Machine-learning estimates for possibly hypothetical materials (not first-principles results):

1. ZnIn2Ge8N12 (space group I-42d): ML-r2SCAN average linear thermal expansion coefficient at 300 K 4.5 ×10⁻⁶ K⁻¹
2. CaPd3Sb2 (space group C2/m): ML-r²SCAN, quasi-harmonic to first order αV/3 at 300 K (r2SCAN) 15.0 ×10⁻⁶ K⁻¹
3. Ta₃Cr₂Ru (space group P4/mmm): ML-r2SCAN average linear thermal expansion coefficient at 300 K 6.1 ×10⁻⁶ K⁻¹
4. CaTiCo₂Si₃Ge₂ (space group Pmmn): ML-r2SCAN average linear thermal expansion coefficient at 300 K 10.5 ×10⁻⁶ K⁻¹
5. Si₃Mo (space group Pmmn): ML-r²SCAN, quasi-harmonic to first order αV/3 at 300 K (r2SCAN) 6.6 ×10⁻⁶ K⁻¹
6. AgGaSeS (space group I2₁2₁2₁): ML-r2SCAN average linear thermal expansion coefficient at 300 K 6.7 ×10⁻⁶ K⁻¹
7. NaNb₃O₈ (space group P2₁/c): ML-r²SCAN, quasi-harmonic to first order αV/3 at 300 K (r2SCAN) 7.7 ×10⁻⁶ K⁻¹
8. C18H28CuN6O10 (space group P-1): ML-r²SCAN, quasi-harmonic to first order αV/3 at 300 K (r2SCAN) 18.4 ×10⁻⁶ K⁻¹
9. Sm₂YAu₃Sb₄ (space group R3̄m): ML-r²SCAN, quasi-harmonic to first order αV/3 at 300 K (r2SCAN) 14.2 ×10⁻⁶ K⁻¹
10. SrPb(BO₃)₂ (space group R3̄): ML-r2SCAN average linear thermal expansion coefficient at 300 K 5.6 ×10⁻⁶ K⁻¹
11. Li₂RuGe₃Si₄ (space group P4̄m2): ML-r²SCAN, quasi-harmonic to first order αV/3 at 300 K (r2SCAN) 12.7 ×10⁻⁶ K⁻¹
12. Ag₂Ge₃Se₃S₃ (space group R3m): ML-r²SCAN+rVV10, quasi-harmonic to first order αV/3 at 300 K (r2SCAN) 11.3 ×10⁻⁶ K⁻¹
13. WSeS (space group R3m): ML-r²SCAN+rVV10 average linear thermal expansion coefficient at 300 K 7.0 ×10⁻⁶ K⁻¹
14. Zr₃Zn₂N (space group P4₁32): ML-r²SCAN+rVV10, quasi-harmonic to first order αV/3 at 300 K (r2SCAN) 8.8 ×10⁻⁶ K⁻¹
15. BaSrO₂ (space group P3₁21): ML-r2SCAN average linear thermal expansion coefficient at 300 K 9.7 ×10⁻⁶ K⁻¹
16. Tb2Gd5In3O15 (space group P63cm): ML-r2SCAN average linear thermal expansion coefficient at 300 K 6.8 ×10⁻⁶ K⁻¹
17. CaMoB4 (space group Pbam): ML-r²SCAN, quasi-harmonic to first order αV/3 at 300 K (r2SCAN) 5.7 ×10⁻⁶ K⁻¹
18. AlB₂MoW (space group C2): ML-r²SCAN, quasi-harmonic to first order αV/3 at 300 K (r2SCAN) 6.0 ×10⁻⁶ K⁻¹
19. CoPtGeAs (space group P3m1): ML-r²SCAN, quasi-harmonic to first order αV/3 at 300 K (r2SCAN) 11.3 ×10⁻⁶ K⁻¹
20. CaCu3Rh4O12 (space group C2/m): ML-r²SCAN, quasi-harmonic to first order αV/3 at 300 K (r2SCAN) 7.2 ×10⁻⁶ K⁻¹
21. Sr₃MnO₅ (space group C2/c): ML-r2SCAN average linear thermal expansion coefficient at 300 K 11.5 ×10⁻⁶ K⁻¹
22. Be₄GeO₆ (space group C222): ML-r²SCAN, quasi-harmonic to first order αV/3 at 300 K (r2SCAN) 4.6 ×10⁻⁶ K⁻¹
23. SrSn3O6 (space group Immm): ML-r²SCAN, quasi-harmonic to first order αV/3 at 300 K (r2SCAN) 10.3 ×10⁻⁶ K⁻¹
24. Ni21Ti2B6 (space group Fm-3m): ML-r2SCAN average linear thermal expansion coefficient at 300 K 9.6 ×10⁻⁶ K⁻¹